Surrogate-model predictions

ML-estimated HSE06 hybrid DFT gives the Sn_Ce-Vac_Ce associate in ceria (CeO2) in Fm-3m, #225 (remark: shallow levels aren't counted) a transition level above valence band (+1/0) of 1.02 eV.

surrogate HSE06 hybrid DFT predicts that the Mo_Si-Na_i associate in sinoite (disilicon dinitride oxide) (remark: shallow levels aren't counted) has a transition level above valence band (-1/-2) of 6.26 eV.

ML-HSE06 hybrid DFT predicts that the La_Hf-Na_Zr associate in ordered Hf0.5Zr0.5O2 in Pc, #7 (ordered alloy phase) (remark: shallow levels aren't counted) has a transition level above valence band (0/-1) of 1.02 eV.

ML-HSE06 hybrid DFT gives the O_Zr-Ti_Zr associate in monoclinic zirconia in P21/c, #14 (remark: shallow levels aren't counted) a transition level above valence band (-2/-3) of 3.92 eV.

surrogate HSE06 hybrid DFT predicts that Cl on As's site next to a vacancy of Ga in zinc-blende GaAs in F-43m (remark: shallow levels aren't counted) has a transition level above valence band (0/-1) of 0.26 eV.

estimated HSE06 hybrid DFT gives Co on Ge's site next to Sb on Si's site in zinc-blende SiGe in F-43m (an ordered alloy) (remark: shallow levels aren't counted) a transition level above valence band (+1/0) of 0.31 eV.

ML-HSE06 hybrid DFT predicts that the S_O-H_i associate in hexagonal lanthanum oxide (remark: shallow levels aren't counted) has a transition level above valence band (+1/-1) of 3.46 eV.

surrogate HSE06 hybrid DFT predicts that the F_O-Cr_i associate in sapphire (alumina) (remark: shallow levels aren't counted) has a transition level above valence band (0/-1) of 6.91 eV.

surrogate HSE06 hybrid DFT predicts that the Si_F-Zn_Ca associate in calcium fluoride (CaF2) in Fm-3m, #225 (remark: shallow levels aren't counted) has a transition level above valence band (+1/0) of 4.89 eV.

ML-HSE06 hybrid DFT predicts that the Ca_Si-Zr_Si associate in β-silicon nitride (remark: shallow levels aren't counted) has a transition level above valence band (-1/-2) of 1.92 eV.

ML-predicted HSE06 hybrid DFT predicts that the Zn_Al-C_i associate in wurtzite aluminum nitride (remark: shallow levels aren't counted) has a transition level above valence band (-2/-3) of 4.5 eV.

ML-HSE06 hybrid DFT predicts that the Mg_B-Ta_B associate in hexagonal boron nitride (remark: shallow levels aren't counted) has a transition level above valence band (+1/0) of 3.18 eV.

surrogate HSE06 hybrid DFT gives O on Si's site next to interstitial Na in alpha-quartz SiO2 in P3221 (remark: shallow levels aren't counted) a transition level above valence band (+1/0) of 3.22 eV.

ML-predicted HSE06 hybrid DFT predicts that the Al_Si-F_C associate in 4H-silicon carbide (remark: shallow levels aren't counted) has a transition level above valence band (+2/0) of 1.56 eV.

ML-estimated HSE06 hybrid DFT predicts that Zn on Ga's site next to interstitial O in InGaZnO4 in P2/m (an ordered alloy) (remark: shallow levels aren't counted) has a transition level above valence band (+1/0) of 0.35 eV.

ML-predicted HSE06 hybrid DFT gives Sn on Hf's site next to interstitial Co in monoclinic HfO2 in P21/c (remark: shallow levels aren't counted) a transition level above valence band (+1/0) of 3.93 eV.